Task: estimate the ML-HSE06 with spin–orbit coupling result for a GaP0.0625As0.9375/Zn0.25Cd0.1875Mg0.5625S heterostructure on GaAs(001).
Answer: estimated bandgap of GaAs0.9375P0.0625 1.4 eV

Task: estimate the ML-HSE06 with spin–orbit coupling result for an Al0.3125Ga0.6875As0.9375P0.0625/Al0.375Ga0.625As0.25P0.75 heterostructure on GaAs(110).
Answer: estimated bandgap of Al0.3125Ga0.6875As0.9375P0.0625 1.8 eV

Task: estimate the ML-HSE06 with spin–orbit coupling result for In0.375Ga0.625As/Al0.1875Ga0.8125As on GaAs0.33P0.67(110).
Answer: estimated bandgap of In0.375Ga0.625As 0.7 eV

Task: estimate the ML-HSE06 with spin–orbit coupling result for Si/Si0.71875Ge0.28125 on Ge(110).
Answer: estimated bandgap of Si 0.8 eV

Task: estimate the ML-HSE06 with spin–orbit coupling result for a Ge0.75Si0.25/Si0.0625Ge0.84375Sn0.09375 heterostructure on Si0.5Ge0.5(001).
Answer: estimated bandgap of Si0.25Ge0.75 0.8 eV

Q: What does ML-HSE06 with spin–orbit coupling give for a ZnO/Zn0.8125Mg0.1875O heterostructure on Cd0.125Zn0.875O(10−10)?
A: The estimated bandgap of ZnO is 2.4 eV.

Task: estimate the ML-HSE06 with spin–orbit coupling result for a Ga0.1875Al0.8125As/In0.125Ga0.875As0.6875P0.3125 heterostructure on GaAs(001).
Answer: estimated bandgap of Al0.8125Ga0.1875As 2.0 eV

Task: estimate the ML-HSE06 with spin–orbit coupling result for a Zn0.625Mg0.375O/GaN heterostructure on ZnO(10−10).
Answer: estimated bandgap of Mg0.375Zn0.625O 3.4 eV